ReTc₂Se₆ in Fmmm by ML-r2SCAN meta-GGA → transverse sound speed 2.09 km/s
SrCu₄Ni₅Ag₈Pt₂ in P3̄m1 by ML-r2SCAN meta-GGA → transverse sound speed 1.99 km/s